Output of a DFT surrogate for possibly hypothetical materials:

| formula | symmetry | theory | refractive index n$_{c}$ at 589 nm |
|---|---|---|---|
| TiZrS$_{4}$ | P2/m | ML-r2SCAN+rVV10 shifted to the HSE06 gap | 3.58 |
| Sb$_{3}$ScS$_{6}$ | R3 | ML-r2SCAN shifted to the HSE06 gap | 3.86 |
| β-USrO$_{4}$ | - | ML-r2SCAN shifted to the HSE06 gap | 2.07 |
| Rb$_{2}$PbCaCl$_{6}$ | R3 | ML-r2SCAN+rVV10 shifted to the HSE06 gap | 1.76 |
| Ca2CoMoO6 | P21/c | ML-r2SCAN+U shifted to the HSE06 gap | 2.48 |
| Ca3SrGe2O8 | P-3m1 | ML-r2SCAN shifted to the HSE06 gap | 1.78 |
| Mg$_{3}$PN | R$\bar{3}$c | ML-r2SCAN shifted to the HSE06 gap | 2.99 |
| Y$_{3}$CeRb$_{3}$Se$_{8}$ | R$\bar{3}$m | ML-r2SCAN+rVV10 shifted to the HSE06 gap | 2.29 |
| Sr4Zn9PtC3O21 | R-3c | ML-r2SCAN shifted to the HSE06 gap | 1.90 |
| Zn$_{3}$P$_{2}$O$_{8}$ | P2$_{1}$/c | ML-r2SCAN shifted to the HSE06 gap | 1.68 |
| Re$_{3}$Na$_{2}$S$_{6}$ | C2/c | ML-r2SCAN shifted to the HSE06 gap | 3.16 |
| BiBa$_{4}$SbI$_{2}$ | Pmma | ML-r2SCAN+rVV10 shifted to the HSE06 gap | 3.10 |
| KLiNpBr6 | P-31c | ML-r2SCAN+rVV10 shifted to the HSE06 gap | 1.82 |
| MnTi$_{3}$V$_{2}$As$_{6}$O$_{24}$ | R3 | ML-r2SCAN+U shifted to the HSE06 gap | 2.04 |
| CeLiRbSe$_{3}$ | Cmcm | ML-r2SCAN+rVV10 shifted to the HSE06 gap | 2.99 |
| Hg$_{2}$GeSb$_{4}$S$_{10}$ | P4$_{2}$/mbc | ML-r2SCAN+rVV10 shifted to the HSE06 gap | 3.46 |